Approximate values from a learned model for materials that may not exist (not calculations):

Compound	Space group	Case	Theory	Formation energy [eV]
CaCoIr	#62	neutral vacancy on the Co sublattice (VCo), at the Co-rich extreme	ML-r²SCAN	0.7
Ti8OTa7	#225	neutral vacancy on the O sublattice (VO), at the O-rich extreme	ML-r²SCAN	5.8
Cu3Si8Ni3Pd18	#8	neutral vacancy on the Ni sublattice (VNi), at the Ni-rich extreme	ML-r²SCAN	0.7
Y3WO6	R-3	neutral Y vacancy, Y-rich	ML-r2SCAN+U	6.0
SrCu2Sb2	#139	neutral vacancy on the Sr sublattice (VSr), at the Sr-rich extreme	ML-r²SCAN	2.7
V5Mo3O20	P1	neutral V vacancy, V-rich	ML-r2SCAN+U	7.4
Ti2Ni	#136	neutral vacancy on the Ti sublattice (VTi), at the Ti-rich extreme	ML-r²SCAN	2.6
SrGeIn4	#51	neutral vacancy on the Ge sublattice (VGe), at the Ge-rich extreme	ML-r²SCAN	0.4
ZrNb2C3	#164	neutral vacancy on the Zr sublattice (VZr), at the Zr-rich extreme	ML-r²SCAN	5.4
Sc3Zr2N5	P21	neutral N vacancy, N-rich	ML-r²SCAN	4.2
NaFeBP2O8(OH)	#14	neutral vacancy on the O sublattice (VO), at the O-rich extreme	ML-r2SCAN+U	3.7
CaYCuS3	#11	neutral vacancy on the Y sublattice (VY), at the Y-rich extreme	ML-r2SCAN+rVV10	7.3
LaHfZn17	#160	neutral vacancy on the Hf sublattice (VHf), at the Hf-rich extreme	ML-r²SCAN	2.4
KLiZnS2	#119	neutral vacancy on the S sublattice (VS), at the S-rich extreme	ML-HSE06	3.7
BaCaBiSbO6	#16	neutral vacancy on the Ca sublattice (VCa), at the Ca-rich extreme	ML-r²SCAN	8.0
CaCuO2	#63	neutral vacancy on the Cu sublattice (VCu), at the Cu-rich extreme	ML-r²SCAN	1.8
BiGaO3	#160	neutral vacancy on the O sublattice (VO), at the O-rich extreme	ML-r2SCAN+U	4.2
MgZn4Se5	#119	neutral vacancy on the Se sublattice (VSe), at the Se-rich extreme	ML-HSE06	3.9
GaAlO3	Pna21	neutral O vacancy, O-rich	ML-HSE06	5.5
Sc2Y4O9	#165	neutral vacancy on the O sublattice (VO), at the O-rich extreme	ML-r2SCAN+rVV10	7.0
Mn2CoAl	P4mm	neutral Al vacancy, Al-rich	ML-r²SCAN	2.5
CuB2Rh3	#38	neutral vacancy on the B sublattice (VB), at the B-rich extreme	ML-r²SCAN	0.9
ordered inverse spinel zinc orthotitanate	-	neutral vacancy on the Ti sublattice (VTi), at the Ti-rich extreme	ML-r²SCAN	13.9
Sc4HfN4	#87	neutral vacancy on the N sublattice (VN), at the N-rich extreme	ML-r²SCAN	4.6